Approximate values from a learned model for real and hypothetical materials:

[ML-r²SCAN+rVV10 with HSE06 band edges] Fm-3m NiC(100)/I-42d AgAlTe2(103) (remark: this method failed a lab check): n-type SBH = 1.30 eV